About these data: all values are estimated by a machine-learned model of the named method and are neither calculated nor measured. Some random noise has been added.

Next is the Be–Cl complex (Be_Ge–Cl_Ge) in α-germanium, where ML-HSE puts the binding energy (positive if they attract) (between neutral defects) at about 1.5 eV.
For α-germanium containing the Ti_i defect attached to a cluster of three Bi substituted next to a vacancy, the ML-HSE interstitial detachment energy (cost of moving the added interstitial far from the cluster, all species neutral) is 1.6 eV.
In the case of chromium at an interstitial site at the interface between Hf₂Ga₃ and Si (110) (remark: an idealized interface), the segregation energy (dopant energy at the best interface site minus that inside the semiconductor) from ML-r²SCAN is -3.46 eV.
In the case of an extra hydrogen atom between lattice sites in the interfacial region of Pd/Si (100) (remark: an idealized interface), the segregation energy per dopant atom from ML-r²SCAN is -0.88 eV.
In the case of zinc at a site normally held by Si at an interface site in the Cr₃Si (A15)/SiGe (110) stack (remark: an idealized interface), the segregation energy (dopant energy at the best interface site minus that inside the semiconductor) from ML-r²SCAN is -1.07 eV.
Q: What is the ML-r2SCAN+rVV10 work of adhesion (energy per area to part the interface into relaxed surfaces, leaving the impurity where the energy is lower) for the CuAu (101)-on-Zr-terminated aluminium diboride-type ZrB₂ (0001) interface carrying 2.6e14 fluorine atoms per square centimetre (remark: this method has passed no lab check, and failed one on pairs that react)? A: about 2.7 J/m^2.
The predicted total binding energy (neutral cluster relative to all its separate neutral parts, positive if bound) for a dopant-vacancy complex of composition C3V in diamond-cubic Ge (Fd-3m), using ML-HSE, is 0.6 eV.
If ML-HSE is used for a substitutional rhenium dopant adjacent to a substitutional rhenium dopant in diamond cubic Si (Fd-3m), the resulting association energy (neutral defects, positive if bound) is 1.41 eV.
Note on CuAu (101) in contact with CuAl2-type Ta₂Si (112) across an interface containing boron at an areal density of 8.6 nm^-2 (remark: not checked against measurements): work of adhesion (energy per area to part the interface into relaxed surfaces, leaving the impurity where the energy is lower) with ML-r²SCAN is 2.1 J/m^2.
For the binding energy (positive if they attract) (between neutral defects) for S_O–V_O in rutile SnO2, the ML-HSE value is 0.3 eV.
Our ML-HSE estimate of the binding energy of the complex (neutral defects, energy cost of separating the pair) for a vacancy–Ca defect pair (v(Ga)–Ca(Ga)) in 3C-GaP is 1.2 eV.
Estimated binding energy of the complex (energy released on pairing) for neutral defects for substitutional yttrium complexed with substitutional aluminum in diamond cubic silicon (Fd-3m) (ML-HSE): 1.3 eV.
For a vacancy of In next to B on Ga's site in CuAu-I ordered InGaAs2 (P-4m2, an ordered alloy), the binding energy E_b (neutral pair from neutral constituents, energy released on pairing) expected from ML-HSE is about 0.0 eV.
What does ML-r2SCAN+rVV10 give for the interfacial work of separation of Al (001) on B-terminated aluminium diboride-type AlB₂ (0001) with oxygen at a coverage of 0.55 ML trapped beneath the film (remark: this method has passed no lab check, and failed one on pairs that react)? about 1.8 J/m^2.
When Pb (111) deposited over oxygen at 1.14 monolayer coverage on B-terminated aluminium diboride-type VB₂ (0001) (remark: not checked against measurements) is treated with ML-r²SCAN, the interfacial work of separation (both surfaces relaxed, impurity retained by the one that binds it more strongly) is 0.87 J/m^2.
